Q: What does ML-r2SCAN+rVV10 with HSE06 band edges give for a V3Ge(110) (Pm-3n)/MgF2(110) (P42/mnm) Schottky contact (remark: this method failed a lab check)?
A: The electron barrier is 2.12 eV.

Q: What does ML-r2SCAN meta-GGA give for Co2H (P-3m1)?
A: The bulk modulus is 220 GPa.

Q: What does ML-r2SCAN with HSE06 band edges give for v_Ga in breathing pyrochlore LiGaCr4S8 (in the growth that favours it most) (remark: further charges may be stable)?
A: The formation energy with Fermi level in mid gap is 2.21 eV.

Task: estimate the ML-r2SCAN+rVV10 result for Ta3HfB (Cmcm).
Answer: bulk modulus 200 GPa

Task: estimate the ML-r2SCAN+rVV10 with HSE06 band edges result for the TiN(110)–SnSe2 monolayer interface (remark: this method failed a lab check).
Answer: electron barrier 0.12 eV

Q: What does ML-r2SCAN meta-GGA give for amorphous Mg60Al24Sb16 oxide (remark: a learned potential made the glass)?
A: The formation energy is -2.71 eV/atom.

Q: What does ML-GGA-PBEsol give for Dy2ScGa3Cu3 (R-3m)?
A: The bulk modulus is 94 GPa.

Task: estimate the ML-r2SCAN+U result for MgIn2O4 (100) (Fd-3m).
Answer: ionization potential 6.00 eV

Task: estimate the ML-r2SCAN+rVV10 result for LaPdAsO (R-3m).
Answer: formation energy -2.01 eV per atom

Task: estimate the ML-r2SCAN meta-GGA result for amorphous Co33Ni42B25 (remark: a learned potential made the glass).
Answer: density 8.24 g/cm³

Q: What does ML-r2SCAN with hybrid band edges give for amorphous Sn0.6Hf0.4O1.22N0.52 on 4H-SiC (remark: a learned potential made the glass; this method failed a lab check)?
A: The electron barrier is -1.17 eV.

Q: What does ML-r2SCAN meta-GGA give for the (001) surface of CaMn2N2 (I4/mmm)?
A: The work function is 2.00 eV.